Estimates, from a fitted model

Columns: ML-estimated formation enthalpy [eV per atom]; ML-estimated bulk modulus B [gigapascals]; ML-estimated Debye θ [kelvin]; ML-estimated thermal expansion coefficient [10⁻⁶/K]; ML-estimated polycrystalline shear modulus [GPa]
TaGaFe2, -0.29 210 444 9 126
Y2Te4O15, -1.84 120 443 7.8 68
Li10Ho6Sb2O19, -2.85 110 461 15 60
Li13Ge4, -0.36 31 423 29 24.4
FeRh2S4, -0.52 100 332 10 41.6
SrHf5Pb6, -0.31 80 189 13 38.1
Pt3Rh5, -0.01 270 389 8 126
NbOs, -0.21 270 326 6.6 97
Rb2ZnI4 (rubidium tetraiodozincate), -1.34 10 103 37 4.95
Na3InTeBr4, -1.35 16 152 30 7.6
NaAlHf2O6 (C2/c), -3.47 160 503 7.2 91
Pt2TiSi, -0.87 210 248 12 55
Zr3N, -1.07 140 338 7.2 66
Be2CdI6, -0.71 15 126 24 7.6
SiF2, -2.71 11 247 25 8.8
Sr2OBr2 (Ibam), -2.76 38 205 22 16.0